ML estimates for materials that may not exist:

- Sc3LuO6 (space group R-3, No. 148): ML-GW (G0W0 from r2SCAN) predicted direct band gap 6.90 eV
- TlFeMo3O8 (space group C2/m, No. 12): ML-r2SCAN+U predicted direct band gap 1.07 eV
- BeTe2O3Cl4 (space group Pmn2_1, No. 31): ML-HSE06+D3 predicted direct band gap 4.14 eV
- C16H13ClO2S (space group P-1, No. 2): ML-r2SCAN+rVV10 predicted direct band gap 2.91 eV
- PbHfS4 (space group P3_2, No. 145): ML-r2SCAN+rVV10 predicted direct band gap 1.07 eV
- NaPdCrO4 (space group Pnma): ML-r2SCAN+U predicted direct band gap 0.91 eV
- SOI2 (space group P2_1/c, No. 14): ML-HSE06+D3 predicted direct band gap 2.48 eV
- LuYB2O6 (space group C2/m, No. 12): ML-r2SCAN0 predicted direct band gap 8.22 eV
- Cs2Zn3GeP4 (space group Ibam, No. 72): ML-DFT-HSE06 predicted direct band gap 0.91 eV
- Na2Sr5Mn2Zn2S10 (space group Cmmm, No. 65): ML-DFT-r2SCAN predicted direct band gap 2.09 eV
- Cu4O(PO4)2 (space group Pnma, No. 62): ML-DFT-HSE06 predicted direct band gap 3.63 eV
- zirconium trifluoride (space group R-3c, No. 167): ML-DFT-HSE06 predicted direct band gap 1.35 eV
- Zr4PbS9 (space group Pnma): ML-HSEsol predicted direct band gap 2.04 eV
- C20H22N4O6 (space group P-1, No. 2): ML-DFT-HSE06 predicted direct band gap 3.74 eV
- Sm7YO12 (space group I2_12_12_1, No. 24): ML-DFT-HSE06 (remark: 4f levels left out) predicted direct band gap 5.34 eV
- Cd2GaF7 (space group P-1, No. 2): ML-DFT-r2SCAN predicted direct band gap 4.17 eV
- Mn2AtCl3 (space group P3m1, No. 156): ML-DFT-HSE06 predicted direct band gap 3.35 eV
- sodium fluoride (space group F-43m, No. 216): ML-DFT-HSE06 predicted direct band gap 7.71 eV
- Ga2Se2S (space group Cc, No. 9): ML-r2SCAN+rVV10 predicted direct band gap 1.97 eV
- LiInPaS3 (space group Cmcm, No. 63): ML-DFT-r2SCAN predicted direct band gap 0.61 eV
- CsSrSiO3(OH) (space group P2_1, No. 4): ML-DFT-r2SCAN predicted direct band gap 4.68 eV
- K4TlAs2SO6 (space group P-1, No. 2): ML-DFT-HSE06 predicted direct band gap 3.36 eV
- Ba8Ru3Cl2O14 (space group I4/mcm, No. 140): ML-r2SCAN+rVV10 predicted direct band gap 0.52 eV
- Fr3CuBi5RhS10 (space group R3m, No. 160): ML-r2SCAN+rVV10 predicted direct band gap 0.88 eV
- Al3Cu3WBr6O5 (space group P1, No. 1): ML-DFT-r2SCAN predicted direct band gap 1.52 eV
- KMg2F5 (space group Cmmm, No. 65): ML-DFT-HSE06 predicted direct band gap 9.23 eV
- MgPNSe2 (space group P2_1/c, No. 14): ML-r2SCAN+rVV10 predicted direct band gap 2.42 eV
- K2RbH3 (space group Cmcm, No. 63): ML-r2SCAN+rVV10 predicted direct band gap 3.54 eV
- CdMg2S3 (space group Cc, No. 9): ML-r2SCANh predicted direct band gap 3.69 eV
- CaCd2Re3Br3O12 (space group C2/m, No. 12): ML-DFT-HSE06 predicted direct band gap 3.78 eV
- Mg3Sb3AsS6N12 (space group P2_1, No. 4): ML-r2SCAN+rVV10 predicted direct band gap 2.19 eV
- Nd2SiO5 (space group C2/c): ML-HSEsol (remark: 4f levels left out) predicted direct band gap 6.22 eV